At the ML-r2SCAN+rVV10 level, orthorhombic Pb3SnTe4 [Pmn21] shows a shear modulus G of 14.0 GPa. At the ML-r2SCAN+rVV10 level, the ZrSiSe/single-layer SnSe contact shows a work of separation without relaxation of 0.38 J m⁻². According to ML-DFT (r2SCAN), monoclinic ZrRhSn [Cm] has a shear modulus G of 62 GPa. At the ML-r2SCAN+rVV10 with HSE06 band edges level, AlSb(110) grown on ZrGeO4(112) shows a valence band step from the substrate to the film of 3.58 eV.